## zirconium boron silicon titanium oxide glass (B/(Zr+B+Si+Ti) = 0.22, Si/(Zr+B+Si+Ti) = 0.21, Ti/(Zr+B+Si+Ti) = 0.18)
ML-r²SCAN with HSE06's shift results
remark: a learned potential made the glass; this method failed a lab check
estimated Eg (Tauc): 4.51 eV

## ZrNi–GaN (0001) interface
ML-r²SCAN with HSE06 band edges results
remark: this method failed a lab check
n-type SBH: 0.68 eV

## C2O6Pb [R-3m]
ML-r²SCAN, without spin-orbit coupling, over all directions results
average electron effective mass: 0.71 m_e

## CdClHgS [R3m], point defect Ga_Cd
ML-r²SCAN+rVV10 with HSE06 band edges results
remark: further charges may be stable
E(0/1+) - E_VBM: 1.64 eV

## amorphous Zr49W23B28
ML-r2SCAN results
remark: a learned potential made the glass; the modulus is about 15% above a fully relaxed glass's
E: 137 GPa

## Mg2S5Tl2 [P-3m1]
ML-r²SCAN+rVV10 results
estimated bandgap: 0.90 eV

## amorphous SiO2/HfO2 interface modified by an oxide layer of 50 at.% Be and 50 at.% Sn on a cation basis
ML-r2SCAN results
remark: a learned potential made the glass; this method failed a lab check; the HfO2 is largely crystalline
Vth change: 0.024 V

## CoAl (110) on a NiGe (111) substrate
ML-r²SCAN+rVV10 results
remark: this method failed a lab check
W_sep: 3.00 J/m²

## Cu2Ti3Zn(10-1) surface [P2/m]
ML-r2SCAN results
surface energy: 1.97 J/m²

## C9H12BrN3O4S [P-1]
ML-r²SCAN+rVV10 results
bulk elastic modulus: 14.6 GPa

## AlAs3Ga2(011) surface [Pcca]
an ML model of the study of adsorption in HSE06+D4 (starting from r²SCAN+rVV10's structures) results
O adsorption energy (HSE06+D4): 0.27 eV

## FLaO2Sr [P4/nmm]
ML-HSE06 results
estimated bandgap: 4.17 eV

## BeO (0001)A [P63mc] covered by Pt (100) [Fm-3m]
ML-r²SCAN+rVV10 results
remark: this method failed a lab check
W_sep: 1.66 J/m²

## ZrC–GaN (10-10) interface
ML-r²SCAN with HSE06 band edges results
remark: this method failed a lab check
n-type SBH: 0.79 eV

## CdInN3Ni9Sn [P3m1]
ML-r2SCAN results
estimated bandgap: 0.00 eV

## GaAsSb (Sb content 50%)/In0.9375Ga0.0625As0.375P0.625 heterojunction (substrate: InP(110))
ML-HSE06+SOC results
remark: this method failed a lab check
valence-band edge of the first layer above that of the second layer: 0.57 eV

## Ba2Ge9La3 [Pbcn]
ML-r2SCAN results
Drude plasma energy ħΩ_p: 2.17 eV

## Ba2HfO2S2 [I4/mmm], point defect N_O
ML-r²SCAN with HSE06 band edges results
remark: further charges may be stable
E(1−/0) - E_VBM: 1.13 eV

## Au3F2(019) surface [Immm]
ML-r²SCAN+rVV10 results
vacuum work function: 5.98 eV

## Mg5N5Np [C2/m]
ML-HSE06 results
estimated bandgap: 1.46 eV

## AsCuSc3(023) surface [Cmcm]
ML-r2SCAN results
vacuum work function: 3.44 eV

## Ba3HfO5 [P4/mmm]
ML-HSE06 results
estimated bandgap: 3.90 eV

## IrO2 (101) [P42/mnm]/BiNbO4 (010) [Pnna] contact
ML-r²SCAN+rVV10 with HSE06 band edges results
remark: this method failed a lab check
n-type SBH: 1.73 eV

## LaIr5 on CdS(0001)
ML-r²SCAN with HSE06 band edges results
remark: this method failed a lab check
n-type SBH: -0.32 eV

## LaPd3–GaN (10-10) interface
ML-r2SCAN results
areal energy density of the interface: 0.86 J/m²

## CuO2Rb5Te(111) surface [P4/mmm]
an ML model of the study of adsorption in HSE06+D4 (starting from r²SCAN's structures) results
NH3 adsorption energy (HSE06+D4): -0.87 eV

## C2Cl10KLa5 [P21/c], point defect H_i
an ML model of the study of a defect (r²SCAN+rVV10, against HSE06's band edges) results
remark: further charges may be stable
defect formation energy at mid-gap under the most favorable growth conditions: 0.96 eV

## aluminum tungsten oxide glass (Al0.88W0.12O1.68)
ML-r2SCAN results
remark: a learned potential made the glass
zero-frequency dielectric constant: 9.0

## ScAu2(CN)8·8H2O [P-1]
ML-r²SCAN+rVV10 results
shear modulus μ: 7.2 GPa

## HYAgZn [P21/m]
ML-r2SCAN results
shear modulus μ: 26.6 GPa

## Fe2GeInNO3 [Pmn21]
an ML model of a calculation of effective masses (r²SCAN on HSE06's structure, without spin-orbit coupling) results
⟨mh*⟩: 4.7 m_e

## CoO8RbS2 [P-1]
ML-r²SCAN+U results
formation energy from the elements: -1.62 eV/atom